Surrogate-model predictions

estimated r²SCAN+rVV10 predicts that an orthorhombic PbBr$_{2}$ (101)/cubic InSb (110) junction has a work of separation per unit area of 0.46 J/m².
estimated r²SCAN+rVV10 gives Fm-3m Co2FeAl(110) on Pnma PbBi2S4(001) (remark: this method failed a lab check: work of separation) a work of separation per unit area of 2.1 J/m².
estimated r²SCAN+rVV10 predicts that the Be (0001)/MoN-terminated MoN (11$\bar{2}$0) interface (remark: this method has passed no lab check, and failed one on pairs that react) has an interface separation energy of 3.27 J/m².
estimated r²SCAN+rVV10 gives Cmcm ZrSi(111) on R-3m As(0001) a work of separation per unit area of 1.04 J/m².
estimated r²SCAN+rVV10 predicts that an orthorhombic SrCaSi (100)/rhombohedral ZnTiO$_{3}$ (0001) junction has a work of separation per unit area of 2.2 J/m².
estimated r²SCAN+rVV10 gives a cubic ScAl$_{3}$ (100)/cubic NaBr (100) junction (remark: this method failed a lab check: work of separation) a work of separation per unit area of 0.72 J/m².
estimated r²SCAN+rVV10 predicts that a rhombohedral TlSbTe$_{2}$ (01$\bar{1}$2)/rhombohedral RbTbSe$_{2}$ (10$\bar{1}$4) junction has a work of separation per unit area of 0.4 J/m².
estimated r²SCAN+rVV10 gives a cubic InTe (100)/trigonal Ti$_{6}$O (10$\bar{1}$0) junction a work of separation per unit area of 2.33 J/m².
estimated r²SCAN+rVV10 gives a cubic ZrRu (111)/orthorhombic CaAg (010) junction a work of separation per unit area of 2.49 J/m².
estimated r²SCAN+rVV10 predicts that a hexagonal Nb$_{4}$AlC$_{3}$ (0001)/cubic KF (100) junction (remark: this method failed a lab check: work of separation) has a work of separation per unit area of 0.39 J/m².
estimated r²SCAN+rVV10 predicts that the NiAl (110)/Ta$_{2}$B (101) interface (remark: this method has passed no lab check, and failed one on pairs that react) has an interface separation energy of 3.89 J/m².
estimated r²SCAN+rVV10 gives Fm-3m HfN(100) on Pm-3n Mo3Si(110) a work of separation per unit area of 3.42 J/m².
estimated r²SCAN+rVV10 gives a cubic ZrC (100)/cubic Rb$_{2}$O (111) junction (remark: this method failed a lab check: work of separation) a work of separation per unit area of 0.4 J/m².
estimated r²SCAN+rVV10 predicts that a tetragonal YB$_{4}$ (100)/cubic RuAl (110) junction has a work of separation per unit area of 3.04 J/m².
estimated r²SCAN+rVV10 predicts that a cubic LaCd (110)/tetragonal Sn (110) junction has a work of separation per unit area of 1.86 J/m².
estimated r²SCAN+rVV10 gives a hexagonal ThNi$_{2}$ (0001)/hexagonal WC (10$\bar{1}$0) junction a work of separation per unit area of 4.53 J/m².
estimated r²SCAN+rVV10 predicts that a tetragonal CuAu (101)/cubic LaZn (110) junction has a work of separation per unit area of 2.53 J/m².
estimated r²SCAN+rVV10 gives an orthorhombic SnWO$_{4}$ (010)/orthorhombic Ta$_{3}$N$_{5}$ (001) junction a work of separation per unit area of 1.19 J/m².
estimated r²SCAN+rVV10 gives a tetragonal NbIr (100)/tetragonal HfSiO$_{4}$ (101) junction (remark: this method failed a lab check: work of separation) a work of separation per unit area of 2.1 J/m².
estimated r²SCAN+rVV10 gives a cubic Sc$_{3}$InN (110)/tetragonal RuO$_{2}$ (110) junction a work of separation per unit area of 4.39 J/m².
estimated r²SCAN+rVV10 predicts that a monoclinic MgWO$_{4}$ (110)/cubic TbN (100) junction has a work of separation per unit area of 1.26 J/m².
estimated r²SCAN+rVV10 predicts that R-3m KDyS2(0001) on Fm-3m Be2C(111) has a work of separation per unit area of 0.15 J/m².
estimated r²SCAN+rVV10 gives a cubic Pt (111)/hexagonal CoSn (20$\bar{2}$1) junction a work of separation per unit area of 3.69 J/m².
estimated r²SCAN+rVV10 predicts that a hexagonal Hf$_{2}$S (0001)/hexagonal BeO (10$\bar{1}$0) junction (remark: this method failed a lab check: work of separation) has a work of separation per unit area of 1.45 J/m².
estimated r²SCAN+rVV10 gives I4/mmm In(001) on P21/c ZrO2(110) (remark: this method failed a lab check: work of separation) a work of separation per unit area of 0.74 J/m².
estimated r²SCAN+rVV10 predicts that a cubic Th (111)/hexagonal HfB$_{2}$ (10$\bar{1}$1) junction has a work of separation per unit area of 3.11 J/m².
estimated r²SCAN+rVV10 predicts that a cubic LaRh$_{2}$ (111)/tetragonal Pt$_{3}$Ge (211) junction has a work of separation per unit area of 3.57 J/m².
estimated r²SCAN+rVV10 predicts that Pm-3m ThRh3(111) on P-6m2 NbN(10-10) has a work of separation per unit area of 2.76 J/m².
estimated r²SCAN+rVV10 predicts that a monoclinic ZnV$_{2}$O$_{6}$ (001)/hexagonal Na$_{3}$Sb (10$\bar{1}$0) junction has a work of separation per unit area of 0.88 J/m².
estimated r²SCAN+rVV10 gives a tetragonal Sn (110)/tetragonal BaTiO$_{3}$ (210) junction (remark: this method failed a lab check: work of separation) a work of separation per unit area of 0.87 J/m².
estimated r²SCAN+rVV10 gives a cubic Bi$_{2}$Ru$_{2}$O$_{7}$ (111)/trigonal PdTe$_{2}$ (0001) junction a work of separation per unit area of 0.78 J/m².
estimated r²SCAN+rVV10 gives a tetragonal Mo$_{3}$B$_{2}$ (201)/hexagonal AlB$_{2}$ (10$\bar{1}$1) junction a work of separation per unit area of 4.09 J/m².